Estimated by a model fitted to DFT

β-Si3N4, As on the N site next to a C_Si substitution by ML-HSE06 → binding energy (positive if they attract) (As_N(0) + C_Si(0) → As_N–C_Si(0)) 2.06 eV
monoclinic ZrO2, nearest-neighbour pair of Y at a site normally held by Zr and the N interstitial by estimated HSE06 → energy lowering upon pairing, Y_Zr(-1) + N_i(+1) → Y_Zr–N_i(0) 0.5 eV